C4H6N4O (010) surface in P21/c, from the bulk band edges / ML-HSE06 / IP: 6.58 eV
KLiO7Se2 (103) surface in P-1, from the bulk band edges / ML-r²SCAN / IP: 8.30 eV
AgGdS2 (10-14) surface in R-3m, from the bulk band edges / ML-HSE06 / IP: 5.82 eV
Ba3PtS6Zr (110) surface in C2/c, from the bulk band edges / ML-HSE06 / IP: 4.27 eV
HfO4Zn2 (001) surface in Pnnm, from the bulk band edges / ML-HSE06 / IP: 7.30 eV
SnGeS3 in P21/c, (100) surface, from the bulk band edges / ML-r2SCAN+rVV10 / IP: 5.49 eV
BaNi2O4 (210) surface in I41/a, from the bulk band edges / ML-HSE06 / IP: 5.61 eV
Fe5Li5O24Si7 (01-1) surface in P1, from the bulk band edges / ML-r2SCAN+U / IP: 7.31 eV
F7Li4Sc (110) surface in F-43m, from the bulk band edges / ML-r²SCAN / IP: 9.27 eV
NaLa(CO3)2 in Pmc21, (010) surface, from the bulk band edges / ML-HSE06 / IP: 7.30 eV
La4N2Se3 (101) surface in Pnnm, from the bulk band edges / ML-r²SCAN / IP: 4.66 eV
Ba3Se8V2 (100) surface in C2, from the bulk band edges / ML-HSE06 / IP: 5.47 eV
F6PtZn (21-34) surface in R-3, from the bulk band edges / ML-HSE06 / IP: 10.47 eV
Tl6RuI10 in P-1, (011) surface, from the bulk band edges / ML-r2SCAN+rVV10 / IP: 5.50 eV
GeS4Sn2 (110) surface in Cm, from the bulk band edges / ML-r2SCAN+rVV10 / IP: 5.08 eV
hydrogen chloride (10-10) surface in P-3m1, from the bulk band edges / ML-HSE06 / IP: 8.84 eV
C8H12Br4 (010) surface in P21/c, from the bulk band edges / ML-r2SCAN+rVV10 / IP: 6.39 eV
Ti3Ge3H9C5O12 in R-3, (0001) surface, from the bulk band edges / ML-r2SCAN+U / IP: 5.30 eV
As3Ca5F2Sb3Sr5 (10-10) surface in P63/mcm, from the bulk band edges / ML-HSE06 / IP: 3.41 eV
In2Se5 (110) surface in I4/m, from the bulk band edges / ML-r2SCAN+rVV10 / IP: 5.79 eV
Bi2Ca4MgN5Sr3Ta (13-1) surface in P1, from the bulk band edges / ML-r²SCAN / IP: 2.80 eV
KLuSe3Zn (110) surface in P1, from the bulk band edges / ML-HSE06 / IP: 5.27 eV
O2RaSe2SrZn2 (11-20) surface in P3m1, from the bulk band edges / ML-HSE06 / IP: 5.00 eV
LiTa3O8 in Pmma, (021) surface, from the bulk band edges / ML-r²SCAN / IP: 8.42 eV